Estimates for ideal, clean interfaces

{"formula": "Pbcn W₂C(010)/R3̄m TlBiTe₂(0001)", "xc": "ML-estimated r2SCAN+rVV10", "remark": "this method failed a lab check: work of separation", "work of separation [J/m²]": 1.42}
{"formula": "Fm3̄m ScSe(100)/P2₁/c Ca₃WO₆(101̄)", "xc": "ML-estimated r2SCAN+rVV10", "remark": "this method failed a lab check: work of separation", "work of separation [J/m²]": 1.46}
{"formula": "P4̄m2 CdZnTe₂(112) [zincblende (110)]/C2/m BaBiO₃(111)", "xc": "ML-estimated r2SCAN+rVV10", "work of separation [J/m²]": 0.75}
{"formula": "Pnma BiCuS₂(001)/Pa3̄ PtP₂(100)", "xc": "ML-estimated r2SCAN+rVV10", "work of separation [J/m²]": 0.87}
{"formula": "P3̄m1 MgBr₂(0001)/R3̄m RbHoO₂(101̄1)", "xc": "ML-estimated r2SCAN+rVV10", "work of separation [J/m²]": 0.2}
{"formula": "Pnma Ba3GeO(010) on I41/a CaMoO4(001)", "xc": "ML-estimated r2SCAN+rVV10", "work of separation [J/m²]": 0.95}
{"formula": "P6₃/mmc Ti(101̄1)/P6₃/mmc Nb₂GaC(0001)", "xc": "ML-estimated r2SCAN+rVV10", "work of separation [J/m²]": 4.9}
{"formula": "Cmcm Y3Ge4(001) on R3c BiFeO3(11-20)", "xc": "ML-estimated r2SCAN+rVV10", "remark": "this method failed a lab check: work of separation", "work of separation [J/m²]": 2.48}